None of the values below was calculated or measured; each is a machine-learned estimate of what the named method would yield. Some random noise has been added.

The entry for the Hf5Ge3 (Mn5Si3 type)/Si(001) interface with the As_Si substitutional defect (remark: an idealized interface) records the ML-r2SCAN interfacial segregation energy (energy at the preferred interface site, taking the semiconductor interior as zero) as -0.79 eV.
ML-HSE06 pair binding energy for the vanadium-on-Ca substitution immediately neighbouring the Zn_i defect in CaF2 (Fm-3m) (remark: all defects neutral): 1.12 eV.
At the ML-HSE06 level, the binding energy (neutral pair relative to its separate neutral parts, positive if bound) for an extra Cu atom between lattice sites directly beside substitutional Cl on the F site in CaF2 is -0.1 eV.
ML-HSE06 interstitial trapping energy for the C4V complex in Ge after capturing the C_i defect (remark: all defects neutral): 3.6 eV.
Turning to the first-neighbour pair formed by an interstitial Zr atom and substitutional Nb on the Mo site in bulk 2H-MoS2 (remark: all defects neutral), the ML-HSE06 pair binding energy amounts to 1.44 eV.
For an extra Au atom between lattice sites at the interface between LaSi2 and SiGe(001) (remark: an idealized interface), the segregation energy at the ML-r2SCAN level of theory is -3.5 eV.
At the ML-r2SCAN level, the work of separation (relaxed separated slabs minus the joined interface, per unit area, with the impurity on its preferred side) for RuAl(110) on Sr-ended orthorhombic perovskite-type SrHfO3(101) with H at an areal density of 13.6 nm^-2 where the two meet (remark: not checked against measurements) is 0.6 J/m².
